Mg₂Ti₉Ge₄C₆'s ML-estimated work function is 5.18 eV.